Machine-learning estimates, not calculations

1. C15 YNi2(110)/hexagonal TaS2(0001) junction: estimated r2SCAN+rVV10 work of separation W_sep 2.63 J m-2
2. hexagonal Cr2AlC(0001)/orthorhombic SrSn(010) junction: estimated r2SCAN+rVV10 work of separation W_sep 1.82 J m-2
3. Immm V3B4(110) on P6/mmm LaGa2(10-12): estimated r2SCAN+rVV10 work of separation W_sep 2.54 J m-2
4. Sr(111) coating on BeO(11−20) (wurtzite structure): estimated r2SCAN+rVV10 (remark: this method failed a lab check: a work of adhesion's change between two substrates) work of separation W_sep 0.45 J m-2
5. orthorhombic ScSi(010)/orthorhombic BaCu2Se2(001) junction: estimated r2SCAN+rVV10 (remark: this method failed a lab check: work of separation) work of separation W_sep 2.27 J m-2
6. F-43m ZnS(110) on C2/c LuNbO4(010): estimated r2SCAN+rVV10 work of separation W_sep 0.49 J m-2
7. monoclinic ScTaO4(110)/rhombohedral NdAlO3(10-14) junction: estimated r2SCAN+rVV10 work of separation W_sep 2.19 J m-2
8. rhombohedral Ti2O3(11-20)/cubic CaTe(100) junction: estimated r2SCAN+rVV10 (remark: this method failed a lab check: work of separation) work of separation W_sep 1.06 J m-2
9. Re(0001) coating on C-terminated Ti3AlC(111) (antiperovskite structure): estimated r2SCAN+rVV10 (remark: this method has passed no lab check, and failed one on pairs that react) work of separation W_sep 5.55 J m-2
10. rock-salt NdSb(100)/rhombohedral PdCoO2(01-15) junction: estimated r2SCAN+rVV10 work of separation W_sep 2.44 J m-2
11. hexagonal Nb2AlC(0001)/tetragonal CrO2(110) junction: estimated r2SCAN+rVV10 work of separation W_sep 3.92 J m-2
12. Pm-3m Pd3Sn(110) on Fd-3m Ge(110): estimated r2SCAN+rVV10 (remark: this method failed a lab check: work of separation) work of separation W_sep 2.67 J m-2
13. tetragonal CdZnTe2(001) [zincblende (100)]/cubic GaSb(110) junction: estimated r2SCAN+rVV10 work of separation W_sep 0.33 J m-2
14. cubic HfC(100)/cubic TaN(100) junction: estimated r2SCAN+rVV10 work of separation W_sep 1.91 J m-2
15. orthorhombic LaOS(201)/orthorhombic LaYO3(100) junction: estimated r2SCAN+rVV10 work of separation W_sep 1.23 J m-2
16. bcc Na(100)/orthorhombic SrN6(001) junction: estimated r2SCAN+rVV10 (remark: this method failed a lab check: work of separation) work of separation W_sep 0.49 J m-2
17. hexagonal Mo2GaC(10-12)/fcc Al(100) junction: estimated r2SCAN+rVV10 work of separation W_sep 2.69 J m-2
18. Fd-3m YIr2(111) on R-3 CaSnO3(0001): estimated r2SCAN+rVV10 (remark: this method failed a lab check: work of separation) work of separation W_sep 2.2 J m-2
19. hexagonal LaCu2(10-11)/cubic ZrRh3(110) junction: estimated r2SCAN+rVV10 work of separation W_sep 3.87 J m-2
20. monoclinic CuAl(10-1)/cubic LuMg(110) junction: estimated r2SCAN+rVV10 work of separation W_sep 2.68 J m-2
21. L10 MnPt(110)/orthorhombic NaAlF4(010) junction: estimated r2SCAN+rVV10 (remark: this method failed a lab check: work of separation) work of separation W_sep 0.4 J m-2
22. tetragonal FePt(100)/orthorhombic ZrGe2(021) junction: estimated r2SCAN+rVV10 work of separation W_sep 3.25 J m-2
23. hexagonal TiSe(10-10)/orthorhombic TiSi(210) junction: estimated r2SCAN+rVV10 work of separation W_sep 1.47 J m-2
24. fcc Rh(111)/fcc Cu(111) junction: estimated r2SCAN+rVV10 work of separation W_sep 4 J m-2